Rough figures, taken from calculations and perturbed at random

Formula; Symmetry; Case; Theory; Remark; Result
Hf0.5Zr0.5O2 in hafnia's polar orthorhombic form, with Hf and Zr in alternate (001) planes; -; nearest-neighbor pair of Sc replacing a Hf atom and Al at a Zr site; approximate HSE06; "the host may rearrange around Al_Zr–Sc_Hf(0); Al_Zr–Sc_Hf can rearrange into a lower defect"; binding energy (positive if they attract) (between neutral defects) 1.21 eV
silicon; -; first-neighbour pair formed by the Au_Si substitutional defect and one Na atom in an interstitial position; approximate HSE06; -; binding energy (positive if they attract) (between neutral defects) 1.16 eV
low quartz (SiO2); -; interstitial F immediately neighbouring substitutional Zr on the Si site; approximate HSE06; "Zr_Si–F_i(+1) can rearrange into a lower defect; Zr_Si–F_i can rearrange into a lower defect; the host may rearrange around Zr_Si–F_i(+1); F_i(+1) can rearrange into a lower defect; F_i can rearrange into a lower defect"; binding energy (positive if they attract) (Zr_Si(0) + F_i(+1) → Zr_Si–F_i(+1)) 0.83 eV
monoclinic ZrO2; -; complex of Ge occupying one Zr site and a single Ti atom replacing Zr at nearest-neighbour separation; approximate HSE06; the host may rearrange around Ge_Zr–Ti_Zr(+2); defect-pair binding energy for Ge_Zr(+1) + Ti_Zr(+1) → Ge_Zr–Ti_Zr(+2) 0.4 eV
monoclinic HfO2; P21/c; nearest-neighbor pair of Ti in place of one Hf atom and Al replacing a Hf atom; approximate HSE06; -; 0/-1 thermodynamic level (from VBM) 1.32 eV
β-Ga2O3; -; beryllium at a gallium site next to lithium substituting for gallium; approximate HSE06; -; binding energy (positive if they attract) (between neutral defects) 1.1 eV
hafnon, HfSiO4; -; interstitial W atoms, q = +2, unpaired electrons: 2; approximate r2SCAN; -; hopping barrier for long-range diffusion (along [0 0 1]) 0.94 eV
rutile TiO2; -; F_O substitutional defect directly beside substitutional Al on the Ti site; approximate HSE06; sensitive to the host's soft mode; binding energy (positive if they attract) (between neutral defects) 2.65 eV
θ-Al2O3; -; Hf on Al's site next to a vacancy of Al; approximate HSE06; v_Al(-3) may not be converged; binding energy (positive if they attract) (Fermi level at mid-gap) 1.91 eV
zinc-blende GaAs; F-43m; Zn on Ga's site next to interstitial H; approximate HSE06; -; complex binding energy, Zn_Ga(-1) + H_i(+1) → Zn_Ga–H_i(0) 1.18 eV
hexagonal La2O3; -; La-site Ga with an adjacent La vacancy, q = -3; approximate r2SCAN; -; migration enthalpy (within the (0 0 1) plane) 1.42 eV
bixbyite In2O3; Ia-3; substitutional F on the O sublattice beside a F atom occupying an O site; approximate HSE06; -; charge-conserving binding energy for F_O(+1) + F_O(+1) → F_O–F_O(+2) -0.15 eV
wurtzite BeO; -; fluorine atom occupying an oxygen site next to a hydrogen atom at an interstitial site; approximate HSE06; "some electrons of F_O–H_i(-4) may be the host's own; F_O–H_i(-4) may not be converged; some electrons of F_O(-3) may be the host's own"; charge-conserving binding energy for F_O(-3) + H_i(-1) → F_O–H_i(-4) -0.09 eV
4H-SiC; -; vacant C site; approximate HSE06; -; ε(0/-1) − E_V 2.63 eV
zinc-blende GaSb; -; Zr_Ga + V_Ga complex [-2]; approximate HSE06; -; migration enthalpy (at least along [1 2 -1]) 1.94 eV
bixbyite Y2O3; -; F_O-N_O complex; approximate HSE06; -; transition level for +1/0 relative to the VBM 2.33 eV
SiGe, ordered as zinc blende (the real alloy is random); -; nearest-neighbor pair of Sn on the Ge site and substitutional Ga on the Si sublattice; approximate HSE06; Sn_Ge(0) can rearrange into a lower defect; binding energy of the pair in charge state -1 -0.33 eV
In0.5Ga0.5As, with In and Ga in alternate (001) planes (the real alloy is mostly random); -; Sn substituting for In with the Si_Ga substitutional defect as its nearest neighbour; approximate HSE06; -; binding energy in the neutral charge state 0.07 eV
InGaZnO4; P2/m; Zn occupying one Ga site next to Mg occupying one Zn site, an ordered alloy; approximate HSE06; -; binding energy for E_F pinned at the valence band's top 0.24 eV
MgO; Fm-3m; H(i)(-1), rock-salt; approximate HSE06; -; long-range migration barrier (in all three dimensions) 1.37 eV
wurtzite GaN; -; complex of Be substituting for Ga and a Fe_Ga substitution; approximate HSE06; -; transition level above valence band (-1/-2) 3.11 eV
rutile SnO2; -; Nb in place of one Sn atom paired with Sb replacing a Sn atom; approximate HSE06; -; binding energy for Nb_Sn(+1) + Sb_Sn(+1) → Nb_Sn–Sb_Sn(+2) -0.35 eV
zinc-blende GaP; F-43m; interstitial H directly beside substitutional O on the P site; approximate HSE06; -; binding energy (positive if they attract) (between neutral defects) 2.64 eV
2H-AlN; -; substitutional carbon on the nitrogen sublattice paired with a magnesium atom occupying an aluminum site; approximate HSE06; -; charge-conserving binding energy for C_N(-1) + Mg_Al(-1) → C_N–Mg_Al(-2) -0.7 eV